# A fitted model's guesses for known or invented materials (not first-principles results)

Within an ML model of a dielectric-dependent hybrid + spin-orbit coupling, KSb0.75Nb0.25O3/KTaO3 grown on KNbO3(001) (remark: this method failed a lab check) is found to have a conduction band offset ΔEc (positive if lower in KNb0.25Sb0.75O3) of 1.01 eV. Within an ML model of a dielectric-dependent hybrid + spin-orbit coupling, β-Al1.25In0.25Ga0.5O3/β-Ga0.75Al1.25O3 grown on β-AlGaO3(−201) (remark: this method failed a lab check) is found to have a conduction band offset ΔEc (positive if lower in β-Al1.25In0.25Ga0.5O3) of 0.33 eV.